Rough figures, taken from calculations and perturbed at random

When the C_O-F_O complex in α-quartz SiO2 is calculated with approximate HSE06 (remark: C_O–F_O(0) has rearranged away from the named sites; the host may rearrange around F_O(0)), the binding energy in the neutral charge state is 4.55 eV.
We ran approximate HSE06 on As substituting for Si and the As_Si substitutional defect side by side in c-Si and found that its pair binding energy for a Fermi level at the conduction band's bottom is -0.14 eV.